Estimates, from a fitted model

ML-estimated formation enthalpy [eV per atom]:
Sr₅Bi₃: -0.98
Li₂PF₇: -3.06
O11P6: -2.15
Ti₄Pd: -0.25
PdN₂: 0.36
K₃As₅O₁₄: -1.69
K₂Al₂P₂O₉: -2.96
NaN: -0.09